Values estimated by a neural network for real and hypothetical materials (not calculations)

With ML-r2SCAN+rVV10, we obtain for BaZnOS(110) [Cmcm] on top of ZrGe2(001) [Cmcm] (remark: this method failed a lab check) a work per unit area to separate the interface into two free surfaces of 1.51 J/m^2.